Surrogate-model predictions

Task: estimate the ML-predicted r2SCAN+rVV10 result for I4/mmm TiAl3(001) on I4/mmm Rb2HgO2(001) (remark: this method failed a lab check: work of separation).
Answer: interface separation energy 0.5 J/m^2

Task: estimate the ML-predicted r2SCAN+rVV10 result for tetragonal CoGa3(001) covered by tetragonal CuMnAs(100).
Answer: interface separation energy 2.3 J/m^2

Q: What does ML-predicted r2SCAN+rVV10 give for rhombohedral LiPb(11-20) covered by tantalum nitride (10-10) (P-62m)?
A: The interface separation energy is 2.5 J/m^2.

Q: What does ML-predicted r2SCAN+rVV10 give for orthorhombic YGe(001) covered by cubic YNi2(110)?
A: The interface separation energy is 2.8 J/m^2.

Task: estimate the ML-predicted r2SCAN+rVV10 result for cubic sodium oxide (111) covered by tetragonal copper gallium diselenide (101).
Answer: interface separation energy 0.4 J/m^2

Task: estimate the ML-predicted r2SCAN+rVV10 result for rhombohedral RbSmSe2(0001) covered by tetragonal bismuth oxyselenide (103).
Answer: interface separation energy 0.3 J/m^2

Q: What does ML-predicted r2SCAN+rVV10 give for cubic copper(110) covered by cubic bismuth ruthenate (111)?
A: The interface separation energy is 2 J/m^2.

Q: What does ML-predicted r2SCAN+rVV10 give for cubic zinc selenide (100) covered by trigonal magnesium bromide (0001)?
A: The interface separation energy is 0.2 J/m^2.

Task: estimate the ML-predicted r2SCAN+rVV10 result for cubic YZn(100) covered by cubic LuIr2(100).
Answer: interface separation energy 4.1 J/m^2

Task: estimate the ML-predicted r2SCAN+rVV10 result for cubic strontium chloride (110) covered by cubic silver(111) (remark: this method failed a lab check: work of separation).
Answer: interface separation energy 0.5 J/m^2

Q: What does ML-predicted r2SCAN+rVV10 give for Pm-3m VRh3(110) on P2/c ScTaO4(110) (remark: this method failed a lab check: work of separation)?
A: The interface separation energy is 1.9 J/m^2.

Task: estimate the ML-predicted r2SCAN+rVV10 result for antimony(0001)/ζ-Fe2N-type ditungsten carbide (101) (remark: this method has passed no lab check, and failed one on pairs that react).
Answer: work of interfacial separation per unit area 1.8 J/m^2

Q: What does ML-predicted r2SCAN+rVV10 give for Fddd TiSi2(010) on Fm-3m Al(110)?
A: The interface separation energy is 2.4 J/m^2.

Task: estimate the ML-predicted r2SCAN+rVV10 result for rhombohedral KNdS2(0001) covered by rhombohedral Sb2Te2Se(0001).
Answer: interface separation energy 0.3 J/m^2

Q: What does ML-predicted r2SCAN+rVV10 give for R-3m B6P(10-11) on P31c Ge3N4(10-10)?
A: The interface separation energy is 2.8 J/m^2.

Task: estimate the ML-predicted r2SCAN+rVV10 result for cubic HoTl(110) covered by cubic ZrW2(111).
Answer: interface separation energy 3.5 J/m^2

Task: estimate the ML-predicted r2SCAN+rVV10 result for P21/c HfO2(11-1) on Pmn21 AgCd2GaS4(100).
Answer: interface separation energy 0.9 J/m^2

Task: estimate the ML-predicted r2SCAN+rVV10 result for orthorhombic Ru2Si(010) covered by cubic tantalum carbide (100).
Answer: interface separation energy 3 J/m^2

Task: estimate the ML-predicted r2SCAN+rVV10 result for cubic cadmium telluride (100) covered by rhombohedral Ba2PCl(10-14).
Answer: interface separation energy 0.9 J/m^2

Task: estimate the ML-predicted r2SCAN+rVV10 result for silica(101) (I-42d) covered by orthorhombic barium bromide (001).
Answer: interface separation energy 1.1 J/m^2

Q: What does ML-predicted r2SCAN+rVV10 give for Fdd2 Y3Ge5(001) on Fm-3m MgO(100) (remark: this method failed a lab check: work of separation)?
A: The interface separation energy is 0.7 J/m^2.

Q: What does ML-predicted r2SCAN+rVV10 give for cubic hafnium dodecaboride (100) covered by cubic trichromium silicide (100)?
A: The interface separation energy is 4.6 J/m^2.

Q: What does ML-predicted r2SCAN+rVV10 give for I4/mmm Hf3Te2(001) on P42/mmc PtS(110) (remark: this method failed a lab check: work of separation)?
A: The interface separation energy is 0.6 J/m^2.

Task: estimate the ML-predicted r2SCAN+rVV10 result for hexagonal niobium disilicide (0001) covered by orthorhombic zirconium pentatelluride (010).
Answer: interface separation energy 1 J/m^2